Estimates, from a fitted model

# ML-estimated elastic constant C12 [GPa]
Tb₂Ti₂S₀.₆O₆.₄ = 134
GdFe₂S₂C = 75
AlGa₂Sb₃ = 38.4
ZnFe = 94
Pb₂.₉₉Mg₀.₀₁Fe₁.₉₆Al₀.₀₄Si₃O₁₂ = 61
KSrF₃ = 21.8
BaTbIn₃S₇ = 38.1
Ca1.2Nd0.8CoO4 = 90
Mo₃Sb₅.₆Te₁.₄ = 73
Y₃RuAl₃Ge₂ (P-62m, #189) = 56
Pd₃Ge = 143
Ni₃.₀₀₉₆Rh₀.₀₃₀₄Al₀.₈₈Ta₀.₀₈ = 153
Ga0.8Rh3.792Pd2.528Ge0.88 = 174
Ni₀.₀₆Mg₀.₉₄O = 95
Mg0.08V0.92 = 112
Mg₀.₀₈Al₁.₉₉Zn₀.₇₄Fe₀.₁₈I₀.₀₂O₃.₉₈ = 170
Fe0.82Ni0.18 = 131
La3P = 31.6
Hf₀.₁Nb₀.₉ (Im-3m, #229) = 126
F6ReTl2 = 27.2
RhZn2 = 104
ZnAg₂F₄ = 59
Cs4Pb2Br3Cl5 = 8.2
Fe₀.₉₅AgBi₀.₀₅O₂ = 91
ZnB₂O₄ = 144
La₁.₈Gd₀.₂C₃.₀₂₅ = 62
MnGaCu₂ = 102
LaAgF₄ = 63
Mo₀.₉₂Ta₀.₀₈ = 159
Sn0.95Si0.05 = 37.9
Fe3.3Sn0.8In0.2 = 89
LaMoW = 87